ML-r2SCAN+rVV10 with HSE06 band edges gives ML BiOCl supported on Zn (10-10) (remark: this method failed a lab check) an n-type Schottky barrier height of -0.22 eV.